Estimates, from a fitted model

We study CaSbPO5 (P3121), whose ML-estimated out-of-plane lattice constant is 6.7 Angstrom.
We study Na2.4K3.6PbO5 (I4mm, no. 107), whose ML-estimated out-of-plane lattice constant is 8.0 Angstrom.
We study YScSb (P4/nmm, no. 129), whose ML-estimated out-of-plane lattice constant is 7.8 Angstrom.